Machine-learning estimates, not calculations

Calculations on hexagonal TaB2(10-12) covered by tetragonal Mo2N(001) with ML-estimated r2SCAN+rVV10 yield a work of separation of 4.73 J/m².
Calculations on 6H SiC(0001)B covered by hexagonal Ti2GaC(0001) with ML-estimated r2SCAN+rVV10 (remark: this method failed a lab check: work of separation) yield a work of separation of 6.44 J/m².
With ML-estimated r2SCAN+rVV10, we obtain for trigonal Se(10-10) covered by trigonal SrZn2P2(10-11) a work of separation of 0.45 J/m².
Calculations on Mg(0001) bonded to fluorite-type CaF2(110) with ML-estimated r2SCAN+rVV10 (remark: this method failed a lab check: a work of adhesion's change between two substrates) yield a work of separation of 0.46 J/m².
With ML-estimated r2SCAN+rVV10, we obtain for B2 NdCd(100) covered by hexagonal Pt2Si3(10-10) a work of separation of 3.15 J/m².
With ML-estimated r2SCAN+rVV10, we obtain for α-CaF2(111) covered by tetragonal Sr2ZnN2(001) a work of separation of 0.46 J/m².
Calculations on orthorhombic ScSi(001) covered by orthorhombic Ag3Sn(001) with ML-estimated r2SCAN+rVV10 yield a work of separation of 1.66 J/m².
Calculations on I41/amd Sn(100) on Fm-3m CdF2(111) with ML-estimated r2SCAN+rVV10 (remark: this method failed a lab check: work of separation) yield a work of separation of 0.46 J/m².
Calculations on orthorhombic FeB(110) covered by body-centered cubic V(110) with ML-estimated r2SCAN+rVV10 yield a work of separation of 5.27 J/m².
With ML-estimated r2SCAN+rVV10, we obtain for rhombohedral PdCoO2(01-15) covered by body-centered cubic Ta(110) a work of separation of 4.71 J/m².
With ML-estimated r2SCAN+rVV10, we obtain for cubic Mo3Ga(110) covered by D0a Cu3Al(100) a work of separation of 4.26 J/m².
Calculations on orthorhombic GeSe(100) covered by C49 ZrSi2(010) with ML-estimated r2SCAN+rVV10 (remark: this method failed a lab check: work of separation) yield a work of separation of 1.94 J/m².
Calculations on cubic GeTe(110) covered by cubic C(100) with ML-estimated r2SCAN+rVV10 yield a work of separation of 2.35 J/m².
Calculations on Au(111) bonded to anti-anatase-type Mo2N(100) with ML-estimated r2SCAN+rVV10 (remark: this method has passed no lab check, and failed one on pairs that react) yield a work of separation of 2.65 J/m².
Calculations on tetragonal Ti4O5(001) covered by tetragonal TaRu(110) with ML-estimated r2SCAN+rVV10 yield a work of separation of 3.04 J/m².
Calculations on Fm-3m Rb2Se(110) on I-42d CuInS2(110) with ML-estimated r2SCAN+rVV10 yield a work of separation of 0.83 J/m².
With ML-estimated r2SCAN+rVV10, we obtain for P4/mbm V3B2(201) on P21/m ZrTe3(001) a work of separation of 1.86 J/m².
With ML-estimated r2SCAN+rVV10, we obtain for hexagonal NbN(10-10) covered by tetragonal Zr3Te(100) a work of separation of 2.8 J/m².
With ML-estimated r2SCAN+rVV10, we obtain for rhombohedral BaGeF6(11-20) covered by SiO2(101) [I-42d] a work of separation of 1.05 J/m².
With ML-estimated r2SCAN+rVV10, we obtain for trigonal BaMg2Bi2(10-11) covered by tetragonal Co2B(101) (remark: this method failed a lab check: work of separation) a work of separation of 1.48 J/m².
Calculations on P6/mmm MgB2(10-10) on I4/mmm In(101) with ML-estimated r2SCAN+rVV10 yield a work of separation of 1.79 J/m².
Calculations on cubic TbHg(100) covered by tetragonal PdHg(111) with ML-estimated r2SCAN+rVV10 yield a work of separation of 3.19 J/m².
Calculations on tetragonal Ta2Si(112) covered by hexagonal BaAg5(0001) with ML-estimated r2SCAN+rVV10 yield a work of separation of 2.54 J/m².
Calculations on Fd-3m Si(100) on P-43m Cu3VSe4(100) with ML-estimated r2SCAN+rVV10 yield a work of separation of 1.06 J/m².
Calculations on tetragonal SrO2(001) covered by zircon-type TaBO4(110) with ML-estimated r2SCAN+rVV10 yield a work of separation of 0.42 J/m².
Calculations on trigonal Ta2C(01-11) covered by tetragonal TaRu(101) with ML-estimated r2SCAN+rVV10 yield a work of separation of 4.25 J/m².
With ML-estimated r2SCAN+rVV10, we obtain for cubic Laves phase YRh2(111) covered by tetragonal FePt(101) a work of separation of 3.33 J/m².
Calculations on tetragonal KN3(112) covered by orthorhombic PtSi(101) with ML-estimated r2SCAN+rVV10 (remark: this method failed a lab check: work of separation) yield a work of separation of 0.54 J/m².
With ML-estimated r2SCAN+rVV10, we obtain for full-Heusler Co2FeSi(100) covered by body-centered cubic Nb(111) a work of separation of 5.02 J/m².
Calculations on R-3m Y2C(0001) on R-3m KLaS2(10-14) with ML-estimated r2SCAN+rVV10 (remark: this method failed a lab check: work of separation) yield a work of separation of 0.84 J/m².
Calculations on orthorhombic Ni3B(001) covered by orthorhombic TiGe2(111) with ML-estimated r2SCAN+rVV10 yield a work of separation of 3.64 J/m².
With ML-estimated r2SCAN+rVV10, we obtain for rhombohedral CuRhO2(11-20) covered by L12 Ni3Si(110) (remark: this method failed a lab check: work of separation) a work of separation of 3.03 J/m².